Formula  Space group  Case  Theory  Result
Sr3Pt4As4  Pmmm  -  ML-r2SCAN  DOS at EF with SOC 0.343 per eV per atom
CaC2Cl2  C2/m  -  ML-r²SCAN+rVV10  DFT+SOC formation energy -1.33 eV per atom
LuIr6In6  Immm  -  ML-r2SCAN  total solar absorptance of an opaque surface 40.6 %
YMoP  P-62m  -  ML-r²SCAN+rVV10  D(EF) 0.497 per eV per atom
Ba3Ga10GeO20  C2/m  -  ML-r2SCAN  average elastic wave velocity vm 3.53 km/s
C12H16Rb2MgN12O16  P-1  -  ML-r2SCAN  band gap Eg neglecting spin-orbit coupling (r2SCAN) 5.23 eV
AgAlTeSe  Cc  at 300 K  ML-r2SCAN  median lifetime of heat-carrying phonons 12.6 ps
Sr2ZnAs2  Cmmm  -  ML-r²SCAN+rVV10 and r²SCAN  elastic constant C44 15.8 GPa